Se12H11PN2O (P21/c, no. 14)
functional: ML-r2SCAN with spin–orbit coupling
conduction spin splitting coefficient α: 0.000 eV Å

BaNaAgTeClF5 (P4/nmm, no. 129)
functional: ML-r2SCAN with spin–orbit coupling
conduction spin splitting coefficient α: 0.000 eV Å

Zn4BiSbTe3 (P-4m2, no. 115)
functional: ML-r2SCAN with spin–orbit coupling
conduction spin splitting coefficient α: 0.353 eV Å

strontium hexafluorozirconate (SrZrF6) (R-3m, no. 166)
functional: ML-r2SCAN with spin–orbit coupling
conduction spin splitting coefficient α: 0.000 eV Å

sodium zirconium chloride (Na2ZrCl6) (P42/mnm, no. 136)
functional: ML-r2SCAN with spin–orbit coupling
conduction spin splitting coefficient α: 0.000 eV Å

rubidium metaborate (RbBO2) (C2/c, no. 15)
functional: ML-r2SCAN with spin–orbit coupling
conduction spin splitting coefficient α: 0.000 eV Å

ordered LiTa0.25Nb0.75O3 (R3, no. 146)
functional: ML-r2SCAN with spin–orbit coupling
conduction spin splitting coefficient α: 0.225 eV Å

In2SnO4 (P212121)
functional: ML-r2SCAN with spin–orbit coupling
conduction spin splitting coefficient α: 0.090 eV Å

ZnBaSe2 (P3m1)
functional: ML-r2SCAN with spin–orbit coupling
conduction spin splitting coefficient α: 0.089 eV Å

Rb3ScPu2S6 (C2/m, no. 12)
functional: ML-r2SCAN with spin–orbit coupling
conduction spin splitting coefficient α: 0.000 eV Å

SrBiBS4 (C2/m, no. 12)
functional: ML-r2SCAN with spin–orbit coupling
conduction spin splitting coefficient α: 0.000 eV Å

Sr3AsSb (Pnma)
functional: ML-r2SCAN with spin–orbit coupling
conduction spin splitting coefficient α: 0.000 eV Å

Ag2KGaI4 (P2/m, no. 10)
functional: ML-r2SCAN with spin–orbit coupling
conduction spin splitting coefficient α: 0.000 eV Å

rubidium niobate (RbNbO3) (P21/c, no. 14)
functional: ML-r2SCAN with spin–orbit coupling
conduction spin splitting coefficient α: 0.000 eV Å

C5H9BCl3CuNO3 (Cc, no. 9)
functional: ML-r2SCAN with spin–orbit coupling
conduction spin splitting coefficient α: 0.069 eV Å

Tl4SnSe4 (Pa-3, no. 205)
functional: ML-r2SCAN with spin–orbit coupling
conduction spin splitting coefficient α: 0.000 eV Å

Mg(YF4)2 (C2/m, no. 12)
functional: ML-r2SCAN with spin–orbit coupling
conduction spin splitting coefficient α: 0.000 eV Å

CuAcAs2Se5 (Cmc21, no. 36)
functional: ML-r2SCAN with spin–orbit coupling
conduction spin splitting coefficient α: 0.204 eV Å

Na2NiHfO4 (P-1)
functional: ML-r2SCAN with spin–orbit coupling
conduction spin splitting coefficient α: 0.000 eV Å

Cs5SiBiAs2 (Pnma)
functional: ML-r2SCAN with spin–orbit coupling
conduction spin splitting coefficient α: 0.000 eV Å

LiLuBe2Ge2O8 (Pnma, no. 62)
functional: ML-r2SCAN with spin–orbit coupling
conduction spin splitting coefficient α: 0.000 eV Å

Fr2NaTlSb2 (Ibam, no. 72)
functional: ML-r2SCAN with spin–orbit coupling
conduction spin splitting coefficient α: 0.000 eV Å

CaAl4Ga2P8 (Cm, no. 8)
functional: ML-r2SCAN with spin–orbit coupling
conduction spin splitting coefficient α: 0.066 eV Å

ZnNbO2N (Pmc21, no. 26)
functional: ML-r2SCAN with spin–orbit coupling
conduction spin splitting coefficient α: 0.118 eV Å